Estimated by a model fitted to DFT

When Mo5Ge3(101) [I4/mcm] deposited on TaSe3(001) [P2_1/m] is calculated with ML-r2SCAN+rVV10, the work of separation W_sep is 1.91 J/m2.
We ran ML-r2SCAN+rVV10 on CoAl(110) on top of Re-terminated rhenium diboride-type ReB2(0001) (remark: this method has passed no lab check, and failed one on pairs that react) and found that its work of separation W_sep is 4.8 J/m2.
We ran ML-r2SCAN+rVV10 on MoB2(10-14) [R-3m] deposited on Ti3AlC2(0001) [P6_3/mmc] and found that its work of separation W_sep is 4.77 J/m2.
We ran ML-r2SCAN+rVV10 on Ru(10-11) [P6_3/mmc] deposited on Ta4AlC3(0001) [P6_3/mmc] and found that its work of separation W_sep is 5.8 J/m2.
We ran ML-r2SCAN+rVV10 on HoS(100) [Fm-3m] deposited on ZrO2(001) [P4_2/nmc] (remark: this method failed a lab check: work of separation) and found that its work of separation W_sep is 1.28 J/m2.
We ran ML-r2SCAN+rVV10 on P-6m2 MoP(10-11) on P63/mmc Re(0001) and found that its work of separation W_sep is 4.59 J/m2.
When Cmcm YGe3(010) on Pm-3n V3Si(110) is calculated with ML-r2SCAN+rVV10, the work of separation W_sep is 4.69 J/m2.
When ScRh3(111) [Pm-3m] deposited on HfMo2(111) [Fd-3m] is calculated with ML-r2SCAN+rVV10, the work of separation W_sep is 5.2 J/m2.
When PtIn2(111) [Fm-3m] deposited on NiB(111) [Cmcm] is calculated with ML-r2SCAN+rVV10, the work of separation W_sep is 1.87 J/m2.
When Ti3Al(10-10) [P6_3/mmc] deposited on CaMg2Sb2(10-11) [P-3m1] is calculated with ML-r2SCAN+rVV10 (remark: this method failed a lab check: work of separation), the work of separation W_sep is 1.66 J/m2.
We ran ML-r2SCAN+rVV10 on PdTe(10-10) [P6_3/mmc] deposited on Ti5Se4(100) [I4/m] and found that its work of separation W_sep is 1.09 J/m2.
We ran ML-r2SCAN+rVV10 on Al(111) [Fm-3m] deposited on TiAl(110) [P4/mmm] and found that its work of separation W_sep is 2.67 J/m2.
We ran ML-r2SCAN+rVV10 on CsO(010) [Immm] deposited on BN(0001) [P6_3/mmc] and found that its work of separation W_sep is 0.32 J/m2.
We ran ML-r2SCAN+rVV10 on BaSrTi2O6(110) [I4mm] [perovskite (100)] deposited on SrZrO3(010) [Pnma] and found that its work of separation W_sep is 3.07 J/m2.
We ran ML-r2SCAN+rVV10 on P6/mmm ThNi2(10-10) on Cmcm ScSi(010) and found that its work of separation W_sep is 4.08 J/m2.
We ran ML-r2SCAN+rVV10 on Fm-3m LiI(111) on P41212 SiO2(101) and found that its work of separation W_sep is 1.45 J/m2.
When ScAl3(110) [Pm-3m] deposited on BaTiF6(01-12) [R-3m] is calculated with ML-r2SCAN+rVV10 (remark: this method failed a lab check: work of separation), the work of separation W_sep is 0.94 J/m2.
When NbAs2(001) [C2/m] deposited on CuBr(110) [F-43m] is calculated with ML-r2SCAN+rVV10 (remark: this method failed a lab check: work of separation), the work of separation W_sep is 1.39 J/m2.
We ran ML-r2SCAN+rVV10 on TiRe(100) [Pm-3m] deposited on TiO2(100) [P4_2/mnm] (remark: this method failed a lab check: work of separation) and found that its work of separation W_sep is 2.5 J/m2.
When Sn(100) [I4_1/amd] deposited on Ni2Si(001) [Pnma] is calculated with ML-r2SCAN+rVV10, the work of separation W_sep is 2.43 J/m2.
When BaZnO2(01-12) [P3_121] deposited on InP(100) [F-43m] is calculated with ML-r2SCAN+rVV10, the work of separation W_sep is 1.34 J/m2.
When LaMg3(100) [Fm-3m] deposited on GeSe(001) [Pnma] is calculated with ML-r2SCAN+rVV10 (remark: this method failed a lab check: work of separation), the work of separation W_sep is 1.7 J/m2.
When Ni3Si(110) [Pm-3m] deposited on Au(100) [Fm-3m] is calculated with ML-r2SCAN+rVV10, the work of separation W_sep is 3.24 J/m2.
We ran ML-r2SCAN+rVV10 on Ni(111) on top of ilmenite-type ZnTiO3(10−14) (remark: this method failed a lab check: a work of adhesion's change between two substrates) and found that its work of separation W_sep is 1.58 J/m2.
When Ca(001) on top of Al2O3(11−20) (corundum type) is calculated with ML-r2SCAN+rVV10 (remark: this method failed a lab check: a work of adhesion's change between two substrates), the work of separation W_sep is 1.46 J/m2.
We ran ML-r2SCAN+rVV10 on YSe(100) [Fm-3m] deposited on InP(100) [F-43m] (remark: this method failed a lab check: work of separation) and found that its work of separation W_sep is 1.33 J/m2.
When Ir3Si4(100) [Pnma] deposited on CaGeN2(110) [I-42d] is calculated with ML-r2SCAN+rVV10 (remark: this method failed a lab check: work of separation), the work of separation W_sep is 2.64 J/m2.
When Fm-3m Co2FeAl(110) on P63/mmc Mg(10-11) is calculated with ML-r2SCAN+rVV10, the work of separation W_sep is 2.51 J/m2.
We ran ML-r2SCAN+rVV10 on SrPd2(100) [Fd-3m] deposited on HfO2(001) [P4_2/nmc] (remark: this method failed a lab check: work of separation) and found that its work of separation W_sep is 1.25 J/m2.
We ran ML-r2SCAN+rVV10 on I4/mcm Ba3TiS5(001) on Fd-3m MgAl2O4(100) and found that its work of separation W_sep is 1.94 J/m2.
When LiGa(110) [Fd-3m] deposited on Ti4O5(101) [I4/m] is calculated with ML-r2SCAN+rVV10, the work of separation W_sep is 2.42 J/m2.
When Sb2Te3(0001) [R-3m] deposited on Ba3V2O8(0001) [R-3m] is calculated with ML-r2SCAN+rVV10, the work of separation W_sep is 0.26 J/m2.